## Rb3Mg2I2Br5 in I4/mmm
ML-r2SCAN+rVV10 results
conduction-band effective mass: 0.35 m₀

## interface between Pd₅In₃ and SiGe(100)
ML-r2SCAN with HSE06 band edges results
remark: this method failed a lab check
n-type SBH: 0.75 eV

## (1 0 0) Ba₂CdAs₂ surface in Cmc2₁, orthorhombic
ML-r2SCAN+rVV10 results
E_vac − E_VBM: 3.51 eV

## Ni2In3 on InGaP2(110)
ML-DFT (r2SCAN) results
energy per unit interface area: 0.83 J/m2